Estimated by a model fitted to DFT

ML-predicted r2SCAN+rVV10 run on Ta2C(01-11)/InGaAs2(100) [zincblende (110)] (remark: this method failed a lab check: work of separation) finished: work of separation = 1.84 J/m2
ML-predicted r2SCAN+rVV10 run on AuZn(100)/hexagonal GaN(10-10) (remark: this method failed a lab check: work of separation) finished: work of separation = 2.27 J/m2